Compound & Functional & Remark & ΔV$_{th}$ [V] \\
\hline
a-SiO$_{2}$/(La,Nb)O$_{x}$/a-HfO$_{2}$ (La:Nb = 50:50 in the interlayer) & ML-r2SCAN meta-GGA & a learned potential made the glass; this method failed a lab check; the HfO2 is largely crystalline & -0.374 \\
amorphous SiO2/HfO2 with an oxide layer of 75% Mo and 25% Y & ML-r2SCAN meta-GGA & a learned potential made the glass; this method failed a lab check; the HfO2 is largely crystalline & -0.256 \\
a-SiO$_{2}$/(La,Sc)O$_{x}$/a-HfO$_{2}$ (La:Sc = 75:25 in the interlayer) & ML-r2SCAN meta-GGA & a learned potential made the glass; this method failed a lab check; the HfO2 is largely crystalline & -0.540 \\
a-SiO$_{2}$/(B,Sc)O$_{x}$/a-HfO$_{2}$ (B:Sc = 75:25 in the interlayer) & ML-r2SCAN meta-GGA & a learned potential made the glass; this method failed a lab check; the HfO2 is largely crystalline & -0.187 \\
amorphous SiO2/HfO2 with an oxide layer of 75% Sb and 25% Sc & ML-r2SCAN meta-GGA & a learned potential made the glass; this method failed a lab check; the HfO2 is largely crystalline & -0.204 \\
amorphous SiO2/HfO2 with an oxide layer of 50% Dy and 50% Gd, at 3.6×10¹⁴ cations/cm² & ML-r2SCAN meta-GGA & a learned potential made the glass; this method failed a lab check; the HfO2 is largely crystalline & -0.416 \\
amorphous SiO2/HfO2 with an oxide layer of 50% Ga and 50% Yb & ML-r2SCAN meta-GGA & a learned potential made the glass; this method failed a lab check; the HfO2 is largely crystalline & -0.069 \\
a-SiO$_{2}$/a-HfO$_{2}$ (Te oxide layer, 10.9×10¹⁴ cations cm⁻²) & ML-r2SCAN meta-GGA & a learned potential made the glass; this method failed a lab check; the HfO2 is largely crystalline & -0.913 \\
amorphous SiO2/HfO2 with an oxide layer of 75% Pm and 25% Sr & ML-r2SCAN meta-GGA & a learned potential made the glass; this method failed a lab check; the HfO2 is largely crystalline & -0.748 \\
amorphous SiO2/HfO2 with an oxide layer of 50% Gd and 50% Y & ML-r2SCAN meta-GGA & a learned potential made the glass; this method failed a lab check; the HfO2 is largely crystalline & -0.425 \\
amorphous SiO2/HfO2 with an oxide layer of 50% Ge and 50% Ra & ML-r2SCAN meta-GGA & a learned potential made the glass; this method failed a lab check; the HfO2 is largely crystalline & -0.783 \\
a-SiO$_{2}$/a-HfO$_{2}$ (P oxide layer, 3.6×10¹⁴ cations cm⁻²) & ML-r2SCAN meta-GGA & a learned potential made the glass; this method failed a lab check; the HfO2 is largely crystalline & -0.478 \\